These calculated values have been blurred a little, so none is exact

formula & case & theory & binding energy associated with Sr_Hf(-2) + Ta_Hf(0) → Sr_Hf–Ta_Hf(-2) [eV] \\
\hline
monoclinic HfO2 & Sr on Hf's site next to Ta on Hf's site & approximate HSE06 & 0.13 \\